Rough figures, taken from calculations and perturbed at random.

If approximate r²SCAN is used for an oxygen interstitial in hexagonal lanthana (#164) (remark: the host may rearrange around O_i(+2)), the resulting metastable (+2/+1) level relative to the valence band maximum is about -0.05 eV.
Note that the approximate r²SCAN metastable (+2/+1) level relative to the valence band maximum for the tellurium-vacancy pair (Te(As)–Va(As)) in cubic aluminum arsenide (remark: Te_As–v_As can rearrange into a lower defect) is about 0.23 eV.
The approximate r²SCAN metastable (0/−1) level relative to the valence band maximum for the sulfur-strontium pair (S(O)–Sr(Hf)) in monoclinic hafnia (#14) is about 1.91 eV.
The approximate r²SCAN number for the metastable (+3/+2) level relative to the valence band maximum of F on O's site next to a vacancy of O in Si2N2O (Cmc21) is about 0.64 eV.
The metastable (+2/+1) level relative to the valence band maximum for C on O's site next to F on O's site in HfZrO4 (Pc, an ordered alloy), according to approximate r²SCAN, is 2.3 eV.
The approximate HSE metastable (+3/+2) level relative to the valence band maximum for the sulfur-lithium pair (S(O)–Li(i)) in monoclinic hafnia (#14) (remark: a level of S_O–Li_i may be missing) is about 2.21 eV.
Our approximate r²SCAN estimate of the metastable (+1/0) level relative to the valence band maximum for Sn on Hf's site next to interstitial Cu in monoclinic HfO2 (P21/c) is about 3.52 eV.
Entry for P vacancy in zinc-blende GaP (F-43m) (remark: v_P can rearrange into a lower defect): approximate r²SCAN metastable (+3/+2) level relative to the valence band maximum = about -0.04 eV.
